Estimates, from a fitted model

For each compound: ML-estimated microhardness [GPa]; ML-estimated thermal expansion coefficient [10⁻⁶/K]
P6_3/mmc Cs2Au 0.413 42
AlC0.5Ir0.5 9.6 9
Nd3Al5O12 15.1 7.5
MnTiZr 6.2 10
MgNdAgSe3 1.87 14
GdGaRh2 5.00 11
Cu3Sb 3.19 20
Sr3Bi2O6 3.71 14
Ti0.2Ta0.8C 27.2 7.2
K19Tb2BiSe14 0.75 27
In0.2Na0.8 0.488 48
HfSiMo 12.1 7.2
Im-3m CsTaNbMo 2.78 13
Gd0.66Y0.34Ni3 4.98 11
MnB2Te2 3.63 12
In0.7Bi0.3 0.78 21
ZrCrMo 6.5 6.5
Ti0.19V0.81C 35.2 8
Tl7Al3Ge2Se9S3 0.99 16
EuSmLiS3 2.49 15
Fd-3m HfRh2 7.0 9
Eu5Rh2In4 1.94 19
Ce2C 2.71 8.0
AgSbO2 2.08 14
Fm-3m Pt0.9Rh0.1 0.90 9
Na12FeTe3CO18 2.41 23
Ti0.04Nb0.96C 23.2 7.4
Nb0.92Rh0.08 3.14 8.0
MnIn2IrPd3Cu 3.44 14
LuPdCl4 1.52 19
TbRh2.78Ge0.22C 5.0 9
Rb6LiLaP2S21 1.21 30